Properties predicted by machine learning for real and hypothetical materials (not first-principles results):

With ML-r2SCAN+U, we obtain for YGaV4O12 (P1) a m_h of 8.6 m₀. With ML-r²SCAN, we obtain for AgGeF (R-3m) an incompressibility of 62 GPa. With ML-r²SCAN, we obtain for the interchange of one Ru atom and one P atom in ZrRuP2 (Cm) (charge: 0) a total energy change on exchanging the positions of two nearby atoms of 3.02 eV. Calculations on RbSbSe3 (R-3) with ML-r2SCAN+rVV10 yield a m_h of 1.92 m₀. Calculations on amorphous Si32.4La4.8O43.9N18.8 with ML-HSE06 (remark: a learned potential made the glass) yield a predicted band gap including tail states of 4.53 eV. With ML-r2SCAN+rVV10, we obtain for Ta(110) in contact with MnP-type IrSi(011) (remark: this method failed a lab check) an ideal work of separation (W_sep) of 4.53 J/m^2. Calculations on MgV2O6·2H2O (C2/m) with ML-HSE06 yield a predicted electronic band gap of 4.56 eV. Calculations on amorphous silicon-antimony-selenium-sulfur (12 at.% Si, 39 at.% Sb, 46 at.% Se and 3 at.% S) with ML-r2SCAN+rVV10 (remark: a learned potential made the glass) yield a density of 4.73 g cm⁻³. With an ML model of a learned potential, we obtain for amorphous Y18.4Al12.8La8.8O60 a density of 4.79 g cm⁻³. Calculations on Y3NiAlS7 (P63) with ML-r2SCAN and HSE06 yield an electronic dielectric constant of 6.17. Calculations on amorphous iron-tungsten-chromium-phosphorus (59 at.% Fe, 8 at.% W, 5 at.% Cr and 28 at.% P) with ML-r²SCAN (remark: a learned potential made the glass; the modulus is about 15% above a fully relaxed glass's) yield a Young's modulus (Y) of 154 GPa. With ML-r2SCAN+U, we obtain for the interchange of one Cu atom and one Mn atom in CuMn(PO4)2 (P21/m) (charge: 0) a total energy change on exchanging the positions of two nearby atoms of 0.70 eV. Calculations on BiW2O7 (P2/c) with ML-r²SCAN yield a Drude plasma energy ħΩ_p of 2.13 eV. With ML-r2SCAN+D3, we obtain for amorphous gallium-sulfur (31 at.% Ga and 69 at.% S) (remark: a learned potential made the glass) a predicted band gap (tail states excluded) of 1.99 eV. With ML-HSE06, on the structure from r2SCAN+rVV10, we obtain for BaScAg22As7S31 (I-42m) a high-frequency dielectric constant (HSE06) of 6.38. Calculations on a dilute solid solution of tantalum in bcc Mo with ML-r²SCAN yield a ΔH_sol (elemental solute reference) of -0.67 eV. With ML-r2SCAN+rVV10 with HSE06 band edges, we obtain for the hexagonal LaGa2(0001)/cubic RbF(100) contact (remark: this method failed a lab check) an n-type Schottky barrier of 0.66 eV. Calculations on B_i migration in Zr7NbNi8BAs7 (Pm) (ion charge: 2, path: the easiest) with ML-HSE06 on a learned potential's paths yield a migration barrier of 1.34 eV. With ML-r²SCAN, we obtain for a dilute solid solution of copper in face-centered cubic Rh a ΔH_sol (elemental solute reference) of 0.30 eV. With ML-r²SCAN, we obtain for amorphous Ti74Zr15Al11 oxide (remark: a learned potential made the glass) a static dielectric constant of 27.0. Calculations on a film of monoclinic Cu2GeS3(010) on trigonal SrMg2As2(10-11) with ML-r2SCAN+rVV10 (remark: this method failed a lab check) yield a separation work of 0.68 J/m^2. Calculations on Re(0001) in contact with rhombohedral perovskite-type LaAlO3(10−10) with ML-r2SCAN+rVV10 (remark: this method failed a lab check) yield an ideal work of separation (W_sep) of 1.22 J/m^2. With an ML model of a learned potential, we obtain for amorphous Si66Y34 oxynitride with 21% N a density of 3.51 g cm⁻³. Calculations on Sr6CaAs2P3S (C2) with ML-r²SCAN yield a rigidity modulus of 26.1 GPa.